Surrogate-model predictions

ML-r2SCAN+rVV10 run on I41md TaP(103) on Fm-3m NiSi2(111) finished: work of separation = 1.9 J/m²
ML-r2SCAN+rVV10 run on Pm-3m RbCaF3 (100) on top of Cmcm La3TaO7 (110) finished: work of separation = 0.7 J/m²